Machine-learning estimates, not calculations

- Cu2GeTe3(010) covered by TaC(100): ML-predicted r2SCAN+rVV10 work per unit area to separate the interface into two free surfaces 0.9 J/m2
- P-3m1 ZrTe2(0001) on I-42d AgInS2(110): ML-predicted r2SCAN+rVV10 (remark: this method failed a lab check: work of separation) work per unit area to separate the interface into two free surfaces 0.2 J/m2
- Pnma ZrPtGe(001) on P42/mnm CoGa3(100): ML-predicted r2SCAN+rVV10 work per unit area to separate the interface into two free surfaces 2.8 J/m2
- Ca4Bi2O(001) covered by ErSb(100): ML-predicted r2SCAN+rVV10 (remark: this method failed a lab check: work of separation) work per unit area to separate the interface into two free surfaces 0.6 J/m2
- Ac(111) covered by fcc Co(100): ML-predicted r2SCAN+rVV10 work per unit area to separate the interface into two free surfaces 2.9 J/m2
- ZrAl3(001) covered by PtSn(10-10): ML-predicted r2SCAN+rVV10 work per unit area to separate the interface into two free surfaces 2.1 J/m2
- TaMoN(001) covered by ZrC(100): ML-predicted r2SCAN+rVV10 work per unit area to separate the interface into two free surfaces 1.7 J/m2
- TaAs(103) covered by Pd(100): ML-predicted r2SCAN+rVV10 work per unit area to separate the interface into two free surfaces 3.3 J/m2
- Y5Si3(10-10) covered by hexagonal NbN(10-10): ML-predicted r2SCAN+rVV10 work per unit area to separate the interface into two free surfaces 2.9 J/m2
- P213 RuSi(110) on Fm-3m RbCl(100): ML-predicted r2SCAN+rVV10 work per unit area to separate the interface into two free surfaces 0.3 J/m2
- P63/mmc Tm(0001) on Im-3m W(111): ML-predicted r2SCAN+rVV10 work per unit area to separate the interface into two free surfaces 4 J/m2
- Ti(0001)/TaN-terminated tungsten carbide-structured TaN(10−11) interface: ML-predicted r2SCAN+rVV10 (remark: this method has passed no lab check, and failed one on pairs that react) reversible work per unit area to separate the interface into two free surfaces 4.9 J/m2